# Neural-network predictions for real and hypothetical materials (not simulated directly)

When CrF5Sr [R-3c, #167] is calculated with ML-r2SCAN+U shifted to the HSE06 gap, the birefringence at 589 nm is 0.0206.
When In6Mg15Pd5Sn4 [Pm, #6] is calculated with ML-r²SCAN, the reflectance (550 nm) is 67.5 %.
We ran ML-r²SCAN on Ge21N40Sc8Sn3 [Pnma, #62] (at 300 K) and found that its median lifetime (heat carriers) is 24.8 ps.
We ran ML-HSE on Ti6Mn6W2N3 [Cmcm] and found that its volume is 12.5 Å³ per atom.